{"compound": "monoclinic IrBa8O2", "space_group": "C2/m", "method": "ML-r2SCAN meta-GGA", "hydrostatic bulk modulus [GPa]": 9}
{"compound": "Ti5SnPb3O15", "space_group": "Pbcm", "method": "ML-r²SCAN + spin-orbit coupling", "valence spin splitting coefficient α [eV Å]": 0.0000}
{"compound": "rhombohedral BiCu2GaBr6", "space_group": "R-3", "method": "ML-HSE06 hybrid DFT", "predicted band gap with spin-orbit coupling [eV]": 2.05}
{"compound": "trigonal Mg2PtBa3Y2", "space_group": "P3m1", "method": "ML-r2SCAN meta-GGA", "interband ε2 (5 eV)": 3.17}
{"compound": "Y2NiAu", "space_group": "P21/m", "method": "ML-r2SCAN meta-GGA", "rms Fermi velocity [×10⁵ m/s]": 4.26}
{"compound": "orthorhombic Bi3Se4", "space_group": "Cmmm", "method": "ML-r²SCAN+rVV10", "density [g/cm³]": 7.47}
{"compound": "trigonal Zn2NaCsP2", "space_group": "P-3m1", "method": "ML-r²SCAN + spin-orbit coupling", "conduction spin splitting [meV]": 0.0}
{"compound": "tetragonal Zn3CuTa4", "space_group": "P4/mmm", "method": "ML-r2SCAN meta-GGA", "elastic constant (C33) [GPa]": 212}